# Machine-learning estimates for materials that may not exist

monoclinic Ga2BaGe2O8 in No. 14, substitutional La on the Ga site, in the growth that favours it most; ML-r2SCAN with HSE06 band edges (remark: further charges may be stable); formation energy with Fermi level in mid gap: 1.70 eV
orthorhombic PtGeSe in No. 29, substitutional Br on the Se site, in the growth that favours it most; ML-r2SCAN with HSE06 band edges (remark: further charges may be stable); formation energy with Fermi level in mid gap: 0.80 eV
orthorhombic Nb3KO8 in No. 63, substitutional Sb on the O site, in the growth that favours it most; ML-r2SCAN with HSE06 band edges (remark: further charges may be stable); formation energy with Fermi level in mid gap: 0.95 eV
monoclinic In2ZnCu2S5 in No. 8, substitutional vanadium on the In site; an ML model of the study of a defect (r2SCAN, against HSE06's band edges) (remark: further charges may be stable); defect's formation energy in mid-gap, under the growth that favours it: 0.76 eV
rhombohedral MgLa2SiO6 in No. 148, vacant O site, in the growth that favours it most; ML-r2SCAN with HSE06 band edges (remark: further charges may be stable); formation energy with Fermi level in mid gap: -0.01 eV
monoclinic Dy2OS2 in No. 14, substitutional Cl on the O site, in the growth that favours it most; ML-r2SCAN with HSE06 band edges (remark: further charges may be stable); formation energy with Fermi level in mid gap: 1.16 eV
rhombohedral BiSmO3 in No. 161, substitutional N on the O site; an ML model of the study of a defect (r2SCAN, against HSE06's band edges) (remark: further charges may be stable); defect's formation energy in mid-gap, under the growth that favours it: 2.95 eV
monoclinic Si3O4N2H2 in No. 9, Be interstitial, in the growth that favours it most; ML-r2SCAN with HSE06 band edges (remark: further charges may be stable); formation energy with Fermi level in mid gap: 4.06 eV
monoclinic Sc5FrS8 in No. 12, Rb interstitial, in the growth that favours it most; ML-r2SCAN with HSE06 band edges (remark: further charges may be stable); formation energy with Fermi level in mid gap: 1.20 eV
orthorhombic K4AtO5 in No. 64, substitutional N on the O site, in the growth that favours it most; ML-r2SCAN with HSE06 band edges (remark: further charges may be stable); formation energy with Fermi level in mid gap: 4.04 eV
HgAl4Sb4Te in R3m, interstitial H; an ML model of the study of a defect (r2SCAN, against HSE06's band edges) (remark: further charges may be stable); defect's formation energy in mid-gap, under the growth that favours it: 1.59 eV
MnTi7O16 in P21/m, Al on Mn's site, in the growth that favours it most; ML-r2SCAN with HSE06 band edges (remark: further charges may be stable); formation energy with Fermi level in mid gap: 0.86 eV
Mg8Se7S in F-43m, N on Se's site; an ML model of the study of a defect (r2SCAN, against HSE06's band edges) (remark: further charges may be stable); defect's formation energy in mid-gap, under the growth that favours it: 1.51 eV
Sr2ZnO3 in Pnma, Pr on Zn's site, in the growth that favours it most; ML-r2SCAN with HSE06 band edges (remark: further charges may be stable); formation energy with Fermi level in mid gap: 1.09 eV
rhombohedral CdBa2C6O6N6 in No. 148, H interstitial, in the growth that favours it most; ML-r2SCAN with HSE06 band edges (remark: further charges may be stable); formation energy with Fermi level in mid gap: 1.36 eV
monoclinic PaBi3Y12O28 in No. 12, substitutional Ca on the Bi site, in the growth that favours it most; ML-r2SCAN with HSE06 band edges (remark: further charges may be stable); formation energy with Fermi level in mid gap: 2.76 eV
monoclinic Al4Y2Sr6O15 in No. 5, substitutional N on the O site, in the growth that favours it most; ML-r2SCAN with HSE06 band edges (remark: further charges may be stable); formation energy with Fermi level in mid gap: 1.62 eV
tetragonal ordered MgGe0.5Si0.5As2 in No. 82, vacant As site, in the growth that favours it most; ML-r2SCAN+rVV10 with HSE06 band edges (remark: further charges may be stable); formation energy with Fermi level in mid gap: 2.52 eV
Sr6Pa3AlInP11 in Aea2, Tb on Sr's site, in the growth that favours it most; ML-r2SCAN with HSE06 band edges (remark: further charges may be stable); formation energy with Fermi level in mid gap: 0.38 eV
trigonal ScAgP2O6 in No. 163, substitutional C on the O site, in the growth that favours it most; ML-r2SCAN+rVV10 with HSE06 band edges (remark: further charges may be stable); formation energy with Fermi level in mid gap: 6.09 eV
orthorhombic GaSiHSe in No. 62, native Si interstitial, in the growth that favours it most; ML-r2SCAN with HSE06 band edges (remark: further charges may be stable); formation energy with Fermi level in mid gap: 3.09 eV
orthorhombic TiO2 in No. 61, Al interstitial; an ML model of the study of a defect (r2SCAN, against HSE06's band edges) (remark: further charges may be stable); defect's formation energy in mid-gap, under the growth that favours it: -2.72 eV
orthorhombic ZrCuCsSe3 in No. 63, substitutional Ag on the Cs site, in the growth that favours it most; ML-r2SCAN+rVV10 with HSE06 band edges (remark: further charges may be stable); formation energy with Fermi level in mid gap: 1.07 eV
tetragonal Al3RbAs2S2 in No. 115, vacant S site, in the growth that favours it most; ML-r2SCAN+rVV10 with HSE06 band edges (remark: further charges may be stable); formation energy with Fermi level in mid gap: 1.46 eV